## ScVO$_4$ (scandium vanadate) [I4$_1$/amd], Sc interstitial migration, ion charge: 3, path: the easiest
ML-HSE06 on a learned potential's paths results
migration barrier E$_m$: 1.0 eV

## As1 Ge1 Te2 [I$\bar{4}$2d], (211)-oriented surface
ML-r²SCAN results
E$_{ads}$ of CO (r2SCAN): -0.3 eV